Estimates, from a fitted model

# ML-estimated band gap energy [electron volts]; ML-estimated volume per atom [Å³]
Rb₂SnI₄.₉₈Br₁.₀₂ (Fm3̄m): 1.4, 41.4
Ge₀.₉Sn₀.₁Sb₂Te₄: 0.39, 30.5
F₄Hg₃Se₂Xe: 2.8, 22.1
Na₂PRbS₄: 3.7, 24.9
SSiTl₂: 0.8, 27.1
Bi₁.₁₂As₀.₈₈S₀.₂₁Se₂.₇₉: 0.9, 26.2
CdTe0.32Se0.68: 1.5, 29.6
Tl3V5AgSe27: 1.0, 26.1
Cr₂O₁₁Sr₂Te₂: 2.6, 13.47
Tl₃V₅O₁₃.₃S₀.₇: 1.6, 14.98
Tb2ScNbO7: 3.8, 12.75
Si₀.₉₂N₀.₀₈: 0.8, 18.39
YbTlSiS4 (P21): 2.2, 24.0
Ge₂In₂PbSe₆Te: 1.3, 28.1
Ga₀.₈Al₀.₂CuSe₂: 1.8, 21.7
In0.53Ga0.37Al0.05La0.05As (F-43m): 0.9, 25.6